Machine-learning estimates, not calculations

Pm-3m Cu3Au(100) on R-3 NiTiO3(0001)
functional: estimated r²SCAN+rVV10
remark: this method failed a lab check: work of separation
work of separation: 1.54 J/m²

I4/mcm TiSb2(112) on Fm-3m YH2(111)
functional: estimated r²SCAN+rVV10
work of separation: 1.69 J/m²

P4/mbm Hf3Ge2(110) on P63mc MoN(11-20)
functional: estimated r²SCAN+rVV10
work of separation: 3.99 J/m²

VTc(110) (Pm-3m) on a Ti2Se(010) (Pnnm) substrate
functional: estimated r²SCAN+rVV10
work of separation: 3.77 J/m²